Estimated by a model fitted to DFT

| Formula | Method | Remark | Interfacial work of separation [J/m²] |
|---|---|---|---|
| Pb(111)/YB₆(111) interface | ML-predicted r²SCAN+rVV10 | this method has passed no lab check, and failed one on pairs that react | 0.73 |